Zr2HfO6 [P21/c, #14]
functional: ML-r²SCAN+D4
static dielectric constant ε0: 20.7

Ba6CoRu2O12 [C2/m, #12]
functional: ML-r²SCAN+U and PBEsol+U
static dielectric constant ε0: 21.6

Pb2ZnTi2O7 [Fddd, #70]
functional: ML-r2SCAN
static dielectric constant ε0: 37.8

Ag2GaBSe4 [C2/c, #15]
functional: ML-r²SCAN and r²SCAN+rVV10
static dielectric constant ε0: 10.9

La2Mo3O12 [Pbcn]
functional: ML-HSE06
static dielectric constant ε0: 7.4

Hf15SiO32 [P1, #1]
functional: ML-r2SCAN
static dielectric constant ε0: 19.6

K2ZnMnF6 [Fm-3m, #225]
functional: ML-r²SCAN+U and HSE06
static dielectric constant ε0: 9.7

Ca3Mn2Fe3Si2O14 [R3, #146]
functional: ML-r²SCAN+U and HSE06
static dielectric constant ε0: 16.3

La2CeTh4O13 [P1, #1]
functional: ML-r²SCAN and HSE06
static dielectric constant ε0: 22.3

Cs8CrO5(N3)3F [C2, #5]
functional: ML-r²SCAN and HSE06
static dielectric constant ε0: 7.3

C13H24N2O [P2/c, #13]
functional: ML-r²SCAN and PBEsol
static dielectric constant ε0: 3.69

Ba2ZnSe3 [Cc, #9]
functional: ML-r²SCANh
static dielectric constant ε0: 13.3

Cs2Fe2ZrMo6O24 [P-1]
functional: ML-r²SCAN+U and HSE06
static dielectric constant ε0: 9.7

RbTlTe5 [Cm, #8]
functional: ML-r²SCAN+rVV10
static dielectric constant ε0: 44.5

Na2Li2V2S3O3 [Cmc21, #36]
functional: ML-r²SCAN+U, with HSE06's ε∞
static dielectric constant ε0: 9.3

Al3Cu3Mo6PbO26 [P21/c, #14]
functional: ML-r2SCAN
static dielectric constant ε0: 12.2